Surrogate-model predictions

ML-predicted HSE06 predicts that an extra Cr atom between lattice sites immediately neighbouring Sn occupying one C site in C [Fd-3m] has a charge-conserving binding energy for Sn_C(0) + Cr_i(0) → Sn_C–Cr_i(0) of 1.32 eV.
surrogate HSE06 gives a nearest-neighbor pair of Sb replacing a C atom and B substituting for Si in 4H-SiC [P63mc] a binding energy for B_Si(0) + Sb_C(+1) → B_Si–Sb_C(+1) of 2.26 eV.
estimated HSE06 gives a complex of Ag at a Si site and Ge at a Si site in silicon a complex binding energy for total charge 0 of 0.11 eV.
estimated HSE06 predicts that a carbon atom at an interstitial site beside chlorine at a nitrogen site in α-GaN has a binding energy of the complex formed via Cl_N(+2) + C_i(+1) → Cl_N–C_i(+3) of -1.53 eV.
ML-predicted HSE06 gives Ca in place of one Al atom paired with interstitial C in wurtzite AlN a defect-pair binding energy for Ca_Al(-1) + C_i(+4) → Ca_Al–C_i(+3) of 3.36 eV.
estimated HSE06 predicts that the nearest-neighbour pair of one Si atom in place of a host O atom and a single O atom replacing Hf in polar orthorhombic HfO2 has a binding energy (Fermi level at the conduction band's bottom) of 0.73 eV.
estimated HSE06 gives a vacancy of O next to interstitial Cu in θ-Al2O3 a charge-neutral pair binding energy of 2.07 eV.
ML-HSE06 predicts that Cl occupying one As site as a nearest neighbour of Te substituting for As in zinc-blende GaAs has a pair binding energy at total charge +1 of 0.3 eV.